Compound & Space group & Theory & Hole density of states mass [m_e] \\
\hline
Ba3AlBi3 & Cmce & ML-r2SCAN & 0.75 \\